According to ML-r2SCAN meta-GGA, crystalline PtPb on top of amorphous ZrO2 (remark: a learned potential made the glass) has a W_sep (unrelaxed) of 0.37 J/m².
At the ML-DD-RSH-CAM level, a sulfur vacancy (VS) in orthorhombic strontium indium sulfide (Fddd) (remark: further charges may be stable) shows an E(0/1-) - E_VBM of 3.57 eV.